# Predictions of a model fitted to DFT for real and hypothetical materials (not calculations)

CaCuAgIn (space group F-43m), neutral Ag vacancy, Ag-rich by ML-r2SCAN → energy of formation 0.2 eV
rhombohedral Ho₃Ir₇B₂ (112̄6) (space group R3̄m) by ML-r2SCAN → workfunction 4.2 eV
In0.75Al0.25As/Hg0.25Cd0.75S on InP(001) by ML-HSE06 with spin–orbit coupling (remark: this method failed a lab check) → conduction band step from In₀.₇₅Al₀.₂₅As to Hg₀.₂₅Cd₀.₇₅S -0.4 eV
amorphous Nb52Sc26Si22 oxide by ML-r2SCAN (remark: a learned potential made the glass) → static dielectric constant 16
trigonal Rb₃CaNp₂O₉ (space group P3̄m1) by ML-r2SCAN → ΔHf -2.7 eV per atom
tetragonal K₈Tl₃SnTaO₃F₁₂ (space group I4mm) by ML-r2SCAN → predicted band gap 2.2 eV
monoclinic Zr₂WN₄ (space group Cm), W_N center by ML-HSE06 (remark: further charges may be stable) → (0/-1) defect level above the top of the valence band 0.7 eV
tetragonal V₆CrMo₂Pt₂Rh₉ (space group P4̄2m) by ML-r2SCAN → modulus of rigidity (G) 124 GPa
Ga4P2SnH2 (space group P63/mmc) by ML-r2SCAN → ΔHf -0.1 eV per atom
amorphous S-Zn-Ge-Te (21 at.% Zn, 20 at.% Ge and 8 at.% Te, balance S) by ML-r2SCAN (remark: a learned potential made the glass) → static dielectric constant 10
triclinic ScSbSe₂ (space group P1̄) by ML-HSE06 → predicted band gap 0.1 eV
sodium on a diamond (111) substrate by ML-r²SCAN with HSE06 band edges (remark: this method failed a lab check) → electron injection barrier 3.7 eV